Properties predicted by machine learning (not first-principles results)

Q: What does ML-DFT (r2SCAN) give for the As–Ta antisite pair in TaO(AsO₄) (space group Pnma) (charge: 0)?
A: The energy to exchange two nearby atoms is 1.89 eV.

Task: estimate the ML-DFT (r2SCAN) result for LaCoSiN (space group P4/nmm).
Answer: shear modulus 78 GPa

Task: estimate the ML-DFT (r2SCAN) result for a (001) slab of SrPt₃Sb (space group P4mm).
Answer: surface energy 0.90 J/m²

Task: estimate the ML-r²SCAN+rVV10 result for C₉H₉N₃O₂ (space group P-1).
Answer: electron effective mass 6.1 electron masses

Q: What does an ML model of a learned potential give for amorphous Sb₀.₁₄Se₀.₈₆?
A: The density is 4.53 g/cm³.

Task: estimate the ML-DFT (r2SCAN) result for amorphous Sn₀.₅₂Zn₀.₃₈Ge₀.₁O₁.₆₂ (remark: a learned potential made the glass).
Answer: static dielectric constant 14.0

Q: What does ML-r²SCAN+rVV10 give for cadmium(II) bromide (space group P-3m1) (remark: without LO-TO splitting)?
A: The highest zone-center phonon is 172 cm⁻¹.

Q: What does ML-DFT (r2SCAN) give for C10H9FN2O4 (space group P-1)?
A: The shear modulus is 5.8 GPa.